trigonal CsSrZn2O2Te2 (P3m1, trigonal)
functional: ML-r²SCAN
electron-polaron binding energy E_b: 37 meV

rhombohedral C12H24B2F8YNa5O21 (R32, rhombohedral)
functional: ML-r2SCAN+rVV10
electron DOS mass m_de: 10.7 m_0